Surrogate-model predictions

crystal; space group; system; theory; remark; result
silicon; -; Sb_Si-Fe_i pair; ML-HSE06; -; neutral binding energy 0 eV
CaF2; Fm-3m; interstitial Mo diffusion, fluorite-type, charge +2; ML-r2SCAN; -; activation energy for migration 2.03 eV
h-BN; -; Li on B's site next to N on B's site; ML-HSE06; shallow levels aren't counted; transition level for +1/0 relative to the VBM 1.07 eV
monoclinic HfO2; -; single Ti atom replacing Hf with one Re atom in place of a host Hf atom as its nearest neighbour; ML-HSE06; -; binding energy when E_F lies at mid-gap 0.07 eV
cubic BAs; F-43m; substitutional Ga on the B site immediately neighbouring the Mn_i defect; estimated HSE06; shallow levels aren't counted; transition level above valence band (+1/0) 1.28 eV
Hf0.5Zr0.5O2 in hafnia's polar orthorhombic form, with Hf and Zr in alternate (001) planes; -; Ba_Zr-Mg_Hf complex; ML-HSE06; -; defect-pair binding energy for Ba_Zr(0) + Mg_Hf(-2) → Ba_Zr–Mg_Hf(-2) 1.13 eV
α-quartz SiO2; -; vacancy of Si next to interstitial H; ML-estimated HSE06; -; binding energy (attraction positive) for v_Si(-3) + H_i(+1) → v_Si–H_i(-2) 5.19 eV
Y2O3; -; B on interstitial sites in charge state +3, bixbyite; ML-predicted HSE06; -; rate-limiting migration barrier 2.12 eV
monoclinic ZrO2; -; In on Zr's site next to Na on Zr's site; ML-predicted HSE06; shallow levels aren't counted; (-2/-4) level measured from the valence band maximum 2.02 eV
diamond-cubic Ge; -; Li substituting for Ge paired with a N interstitial; ML-predicted HSE06; -; complex binding energy, Li_Ge(-1) + N_i(0) → Li_Ge–N_i(-1) 1.61 eV
wurtzite GaN; -; +3 state of Cl_N with a neighbouring V_N; estimated HSE06; -; activation energy for migration 4 eV
3C-SiC; F-43m; P_C-Li_i complex; estimated HSE06; -; binding energy for all-neutral constituents -0.33 eV
ZnS; -; Co on interstitial sites, q = +1, zinc-blende; ML-HSE06; -; migration energy 0.62 eV
wurtzite ZnO; P63mc; single As atom replacing Zn with the O monovacancy as its nearest neighbour; surrogate HSE06; shallow levels aren't counted; energy of the +5/+3 transition above the valence band top 0.06 eV
argutite (GeO2); -; In_Ge-V_O pair; ML-predicted HSE06; shallow levels aren't counted; transition level above valence band (+1/-1) 2.82 eV
wurtzite AlN; P63mc; Ta on Al's site next to Ta on Al's site; estimated HSE06; -; fixed-charge binding energy (q = 0) 1.39 eV
theta-Al2O3; C2/m; single Zn atom replacing Al immediately neighbouring an interstitial Cu atom; ML-predicted HSE06; -; binding energy (positive if they attract) (Zn_Al(0) + Cu_i(+2) → Zn_Al–Cu_i(+2)) 1.36 eV
monoclinic Ga2O3; -; Fe at a Ga site paired with Fe substituting for Ga; estimated HSE06; shallow levels aren't counted; depth of the +1/0 level below the CBM 3.51 eV
beta-Si3N4; P63/m; Na on Si's site next to interstitial vanadium (V, which isn't a vacancy); estimated hybrid DFT (HSE06); shallow levels aren't counted; charge-state transition level (−3/−2) referenced to the VBM 5.62 eV
bixbyite In2O3; -; Be_In-Be_In pair; surrogate HSE06; -; binding energy (positive if they attract) (between neutral defects) 0.96 eV
anatase TiO2; -; Mg on Ti's site next to interstitial Be; ML-predicted HSE06; shallow levels aren't counted; (+3/+2) level measured from the valence band maximum 0.57 eV
diamond; -; F at an interstitial site immediately neighbouring the Cr interstitial; surrogate HSE06; shallow levels aren't counted; E(0/-1) − E_VBM 4.94 eV
rhombohedral LaAlO3; -; complex of Re on the La sublattice and a single Ge atom replacing Al at nearest-neighbour separation; ML-predicted HSE06; -; binding energy of the +5 complex -0.39 eV
hexagonal La2O3; -; Na_La-Ni_i complex; ML-estimated HSE06; shallow levels aren't counted; transition level above valence band (0/-1) 2.6 eV
2H-WS2; P63/mmc; Re_W-Cr_i complex; ML-estimated HSE06; shallow levels aren't counted; +2/+1 ionization level above the VBM 0.18 eV
InGaZnO4; P2/m; S-on-O substitution with the Zn vacancy as its nearest neighbour, an ordered alloy; surrogate HSE06; -; complex binding energy with E_F at the valence band's top 4.14 eV
ZnSe; -; 0 state of Ti_i, zinc-blende; surrogate HSE06; -; migration barrier 1.2 eV
wurtzite BeO; -; Mg at a Be site paired with an extra, interstitial Ni atom; ML-HSE06; -; binding energy with pair and constituents neutral 0.46 eV
2H-MoS2; P63/mmc; nearest-neighbor pair of a Cr_i interstitial and a Fe_Mo substitution; estimated HSE06; -; binding energy in the neutral charge state 0.14 eV